{"formula": "Bi4Se3S3", "sg": "Pmc2_1", "xc": "ML-r2SCAN and r2SCAN+rVV10", "high-frequency dielectric constant": 13.4}
{"formula": "amorphous Hf45Al31Zr17Si7 oxynitride with 17% N", "xc": "ML-r2SCAN meta-GGA", "remark": "a learned potential made the glass", "zero-frequency dielectric constant": 17.0}
{"formula": "Sr3Br2F4", "sg": "P4/nmm", "xc": "ML-HSE06 hybrid DFT", "estimated electronic band gap [eV]": 6.54}
{"formula": "amorphous AlSiTaON (24.9 at.% Al, 9.9 at.% Si, 4.7 at.% Ta, 43.5 at.% O and 16.9 at.% N)", "xc": "ML-r2SCAN meta-GGA", "remark": "a learned potential made the glass", "formation energy [eV per atom]": -2.46}